# Predictions of a model fitted to DFT for possibly hypothetical materials (not simulated directly)

non-crystalline Si-La-O-N (cation ratio Si:La = 92:8, N/(N+O) = 0.47) by ML-r²SCAN+rVV10 (remark: a learned potential made the glass) -> ⟨CN_cation⟩ 4.21
CsRb$_{4}$B$_{3}$PbCl$_{16}$ [R3] by ML-r²SCAN+rVV10 shifted to the HSE06 gap -> predicted blueshift of the absorption onset from the bandgap 0.052 eV
Fe$_{11}$Ni$_{16}$Ge$_{13}$ [Fd$\bar{3}$m] by ML-PBEsol -> Fermi-level density of states 0.65 per eV per atom
MnF$_{4}$ [Fdd2] by ML-PBEsol+U -> elastic stiffness C66 27.5 GPa
amorphous La70Si30 oxide by ML-r²SCAN+rVV10 (remark: a learned potential made the glass) -> ⟨CN_cation⟩ 6.13
Sc$_{2}$Al$_{4}$O$_{9}$ [P$\bar{4}$2m], at 300 K by ML-r2SCAN -> phonon frequency at which cumulative κ$_{lat}$ reaches 90% of the total 280 cm^-1
SrPd$_{3}$ [Pmmn] by ML-r2SCAN -> minimum unscreened ħω_p over polarizations 1.75 eV
Ta$_{4}$V$_{6}$FeRu$_{12}$ [P1] by ML-r2SCAN -> hyperbolic bandwidth 0.000 eV